Predictions of a model fitted to DFT for materials that may not exist.

ML-r2SCAN+rVV10 run on orthorhombic GaZnSe2 (space group Pnnm), (101) face finished: E_surf = 0.47 J/m²
ML-r2SCAN run on orthorhombic Hf2TiN4 (space group Pnma), (001) face finished: VBM depth below vacuum = 5.59 eV